Rough figures, taken from calculations and perturbed at random

baddeleyite-type HfO2, complex of a Si_Hf substitution and a Ta_Hf substitution by approximate HSE06 (remark: some electrons of Si_Hf–Ta_Hf(-2) may be the host's own; some electrons of Si_Hf(-2) may be the host's own) => reaction energy gain for Si_Hf(-2) + Ta_Hf(0) → Si_Hf–Ta_Hf(-2) -0.19 eV